Estimates, from a fitted model

Columns: ML-estimated band gap [electron-volts]; ML-estimated bulk modulus B [GPa]; ML-estimated shear modulus [gigapascals]; ML-estimated formation enthalpy [eV atom⁻¹]
KZrTl3Cr10Se19, 0.72 57 27 -0.79
Sb$_2$S$_{2.75}$Se$_{0.25}$, 1.56 28.5 16 -0.28
CeEuO$_6$Ta, 3.07 156 69 -3.52
BrGa$_2$K$_5$O$_9$Si$_2$, 5.21 53 25 -2.52
CrRb$_3$Se$_3$, 1.60 17.3 9 -1.13
Bi$_2$La$_2$O$_{12}$Zr$_3$, 3.46 119 63 -3.08
As$_{0.16}$In$_{1.84}$K$_2$S$_6$Sn, 2.52 20.7 11 -0.94
Ho$_{0.6}$Sm$_{0.4}$ScO$_3$, 5.52 174 90 -3.90
Dy3CuSnSe7, 1.58 58 27 -1.45
Hg2Ta0.9Nb0.1N3, 1.73 103 38 -0.10
Al$_3$CuK$_2$Se$_6$, 2.58 29.7 14 -1.19
K$_2$Mo$_2$S$_{11}$Se$_2$, 1.78 18.8 10 -0.63
MnTe$_3$Zr, 0.34 32.2 20 -0.83
Sb1.5Bi0.5S3, 1.40 32.7 18 -0.29
La$_6$MgS$_{14}$Sn$_2$, 2.38 57 26 -1.91
Co0.9Fe0.1Se, 0.63 69 36 -0.34
MgN$_2$, 2.88 86 42 -0.31
CsPbBr$_{0.38}$Cl$_{2.62}$, 2.85 19.3 9 -1.63
AuN3, 3.22 16.4 9 0.81
In$_4$Sb$_3$Te$_{10}$, 0.55 31.5 15 -0.24
Cu$_2$ZnSn$_{0.31}$Ge$_{0.69}$S$_4$, 1.91 80 33 -0.57
Li$_2$Ni$_2$O$_6$Te, 3.13 120 65 -1.63
EuHgS$_4$Si, 2.47 43.3 20 -1.22
Y2Se3, 2.22 55 26 -2.14
Cd$_2$Ge$_3$S$_{16}$Zn$_8$, 2.99 53 26 -0.80
B$_3$InO$_{10}$Zn$_4$, 3.53 138 53 -2.22
Ca$_{0.1}$Eu$_{0.9}$Mg$_2$H$_6$, 2.18 43.9 33 -0.42
Li$_2$MnS$_4$Sn, 2.52 41.8 17 -1.06
Ba0.8Sr5.2SeS5, 3.77 51 32 -2.43
CaH$_9$Re, 3.81 29.4 21 -0.20
BeGeNa$_2$O$_4$, 5.39 87 47 -2.36
Eu$_2$Si$_{0.95}$Ge$_{0.05}$O$_4$, 2.55 95 47 -3.36